Machine-learning estimates, not calculations

1. anti-anatase-type Mo2N(001)–Pb(001) interface: surrogate r2SCAN+rVV10 (remark: this method has passed no lab check, and failed one on pairs that react) ideal work of separation (W_sep) 1.7 J/m^2
2. Mn2Au(001) on TmIn3(100): surrogate r2SCAN+rVV10 separation work 2.74 J/m^2
3. Pm-3m MgPd(110) on P63/mmc SrAgP(0001): surrogate r2SCAN+rVV10 (remark: this method failed a lab check: work of separation) separation work 1.39 J/m^2
4. P4/nmm AgLaOS(001) on P4/nmm Bi2OS2(001): surrogate r2SCAN+rVV10 separation work 1.1 J/m^2